ML estimates for possibly hypothetical materials (not simulated directly)

With ML-r²SCAN+rVV10, we obtain for ScTeBr(001) (space group Pmmn) (from the bulk band edges) an IP of 5.63 eV.
Calculations on a-Zr0.44Ti0.3La0.26Ox with ML-r²SCAN with HSE06's shift (remark: a learned potential made the glass; this method failed a lab check) yield a predicted Tauc-plot optical bandgap of 4.52 eV.